At the ML-r²SCAN level, Fe2Co3Sn (P4/nmm) shows a free-carrier plasma frequency of 5.31 eV.